Estimates for ideal, clean interfaces

With ML-estimated r2SCAN+rVV10, we obtain for a film of Co2FeSi(110) (Fm-3m) on ScRh3(100) (Pm-3m) a work of separation of 5.01 J/m².
With ML-estimated r2SCAN+rVV10, we obtain for a film of KNbO3(100) (Amm2) on Bi2O2S(110) (Pnnm) a work of separation of 0.42 J/m².
Calculations on a film of W(110) (Im-3m) on In4Te3(010) (Pnnm) with ML-estimated r2SCAN+rVV10 (remark: this method failed a lab check: work of separation) yield a work of separation of 1.24 J/m².
With ML-estimated r2SCAN+rVV10, we obtain for a film of NaMgF3(101) (Pnma) on Bi2GeO5(100) (Cmc21) a work of separation of 1.11 J/m².
With ML-estimated r2SCAN+rVV10, we obtain for a film of HfTe2(0001) (P-3m1) on PaIr3(100) (Pm-3m) a work of separation of 1.39 J/m².
With ML-estimated r2SCAN+rVV10, we obtain for a film of LaSn3(110) (Pm-3m) on In(101) (I4/mmm) a work of separation of 1.15 J/m².
With ML-estimated r2SCAN+rVV10, we obtain for a film of HgF2(110) (Fm-3m) on GdScO3(100) (Pnma) a work of separation of 2.5 J/m².
Calculations on Fd-3m TiW(110) [bcc (110)] on P-4m2 InGaP2(112) [zincblende (110)] with ML-estimated r2SCAN+rVV10 (remark: this method failed a lab check: work of separation) yield a work of separation of 3.01 J/m².
With ML-estimated r2SCAN+rVV10, we obtain for a film of BaNbO3(100) (Pm-3m) on Si(100) (Fd-3m) (remark: this method failed a lab check: work of separation) a work of separation of 1.49 J/m².
With ML-estimated r2SCAN+rVV10, we obtain for a film of V3Ge(100) (Pm-3n) on Ti3AlC(100) (Pm-3m) a work of separation of 3.52 J/m².
With ML-estimated r2SCAN+rVV10, we obtain for a film of TiW(100) (Fd-3m) [bcc (100)] on HfTe3(001) (P21/m) a work of separation of 2.15 J/m².
Calculations on a film of Mo3B2(110) (P4/mbm) on SrH2(011) (Pnma) with ML-estimated r2SCAN+rVV10 (remark: this method failed a lab check: work of separation) yield a work of separation of 1.88 J/m².
With ML-estimated r2SCAN+rVV10, we obtain for a film of AgLaOS(001) (P4/nmm) on CuI(100) (F-43m) a work of separation of 1.23 J/m².
With ML-estimated r2SCAN+rVV10, we obtain for a film of BaSnO3(110) (Pm-3m) on LaSF(001) (P4/nmm) a work of separation of 1.1 J/m².
Calculations on Fm-3m Ir2P(110) on I-42d CuInSe2(110) with ML-estimated r2SCAN+rVV10 (remark: this method failed a lab check: work of separation) yield a work of separation of 1.81 J/m².
With ML-estimated r2SCAN+rVV10, we obtain for a film of Nb2Se3(10-1) (P21/m) on ZnSe(110) (F-43m) (remark: this method failed a lab check: work of separation) a work of separation of 0.32 J/m².
With ML-estimated r2SCAN+rVV10, we obtain for a film of ZnSe(110) (F-43m) on V2Se9(110) (C2/c) a work of separation of 0.3 J/m².
With ML-estimated r2SCAN+rVV10, we obtain for a film of RbN3(112) (I4/mcm) on BaCu2O2(001) (I41/amd) a work of separation of 0.49 J/m².
With ML-estimated r2SCAN+rVV10, we obtain for a film of W5Si3(110) (I4/mcm) on Pt(111) (Fm-3m) a work of separation of 5.12 J/m².
Calculations on a film of ZrTe(10-11) (P-6m2) on MoO2(100) (P21/c) with ML-estimated r2SCAN+rVV10 yield a work of separation of 2.66 J/m².
With ML-estimated r2SCAN+rVV10, we obtain for Fm-3m LaSe(100) on I-42d CuBSe2(101) (remark: this method failed a lab check: work of separation) a work of separation of 1.13 J/m².
Calculations on a film of Y2BiO2(101) (I4/mmm) on Tl2PtCl6(110) (Fm-3m) with ML-estimated r2SCAN+rVV10 (remark: this method failed a lab check: work of separation) yield a work of separation of 1.53 J/m².
Calculations on Fd-3m LiZn(110) on Pnma YF3(010) with ML-estimated r2SCAN+rVV10 (remark: this method failed a lab check: work of separation) yield a work of separation of 0.71 J/m².
Calculations on a film of YSi(111) (Cmcm) on WC(10-11) (P-6m2) with ML-estimated r2SCAN+rVV10 yield a work of separation of 2.97 J/m².
With ML-estimated r2SCAN+rVV10, we obtain for Fm-3m Mg2Sn(110) on Fm-3m Rb2PtCl6(100) a work of separation of 0.62 J/m².
Calculations on a film of TaS3(10-1) (P21/m) on GaSe(0001) (P63/mmc) with ML-estimated r2SCAN+rVV10 (remark: this method failed a lab check: work of separation) yield a work of separation of 0.21 J/m².
Calculations on P63/mmc Mg(0001) on Cmcm CaAg(001) with ML-estimated r2SCAN+rVV10 yield a work of separation of 1.38 J/m².
Calculations on a film of Zn(0001) (P63/mmc) on WS2(0001) (P63/mmc) with ML-estimated r2SCAN+rVV10 (remark: this method failed a lab check: work of separation) yield a work of separation of 0.38 J/m².
Calculations on V(110)/TaN-terminated ε-Fe2N-structured Ta2N(−12−11) with ML-estimated r2SCAN+rVV10 (remark: this method has passed no lab check, and failed one on pairs that react) yield a work of separation of 4.65 J/m².
With ML-estimated r2SCAN+rVV10, we obtain for a film of LaS(100) (Fm-3m) on Ni5Ge3(100) (C2) a work of separation of 2.14 J/m².
With ML-estimated r2SCAN+rVV10, we obtain for a film of ZrPtGe(101) (Pnma) on Cu3Al(021) (Pmmn) a work of separation of 3.03 J/m².
Calculations on I41md NbP(101) on Fm-3m CeO2(111) with ML-estimated r2SCAN+rVV10 (remark: this method failed a lab check: work of separation) yield a work of separation of 1.88 J/m².